Values estimated by a neural network for real and hypothetical materials (not first-principles results):

[ML-HSE06] BaCaTiF₇ [P2₁/c]: estimated band gap = 3.46 eV